Properties predicted by machine learning (not first-principles results)

| formula | space group | case | functional | remark | result |
|---|---|---|---|---|---|
| orthorhombic Hf1 O2 | Pbcn | N atom occupying an O lattice site (N_O) | an ML model of the study of a defect (r2SCAN+rVV10, against HSE06's band edges) | further charges may be stable | ΔEf of the defect at midgap under optimal growth conditions for its formation 1.28 eV |
| Dy2MgSe4 spinel | - | F atom occupying a Mg lattice site (F_Mg), at the defect's most favorable μ limit | ML-r2SCAN+rVV10 with HSE06 band edges | further charges may be stable | defect formation energy at mid-gap 1.61 eV |
| HgZn3Se4 | Pmn21 | N on Se's site | an ML model of the study of a defect (r2SCAN+rVV10, against HSE06's band edges) | further charges may be stable | ΔEf of the defect at midgap under optimal growth conditions for its formation 3.12 eV |
| MgSnO3 | R-3 | As on O's site | an ML model of the study of a defect (r2SCAN, against HSE06's band edges) | further charges may be stable | ΔEf of the defect at midgap under optimal growth conditions for its formation 4.13 eV |
| trigonal Al1 O3 Si1 | P-31m | C atom occupying an O lattice site (C_O), at the defect's most favorable μ limit | ML-r2SCAN with HSE06 band edges | further charges may be stable | defect formation energy at mid-gap 4.57 eV |
| hexagonal In1 N1 | P6_3mc | interstitial H (H_i) | an ML model of the study of a defect (r2SCAN, against HSE06's band edges) | further charges may be stable | ΔEf of the defect at midgap under optimal growth conditions for its formation 0.17 eV |
| monoclinic O5 V2 | C2/m | F atom occupying an O lattice site (F_O) | an ML model of the study of a defect (r2SCAN, against HSE06's band edges) | further charges may be stable | ΔEf of the defect at midgap under optimal growth conditions for its formation -0.61 eV |
| rhombohedral O3 Ti1 Zn1 | R-3 | interstitial H (H_i), at the defect's most favorable μ limit | ML-r2SCAN with HSE06 band edges | further charges may be stable | defect formation energy at mid-gap 0.41 eV |